These calculated values have been blurred a little, so none is exact

{"formula": "W", "case": "Ga on W moving with a neighbouring V_W, bcc", "xc": "approximate r2SCAN", "migration barrier (in all three dimensions) [eV]": 1.99}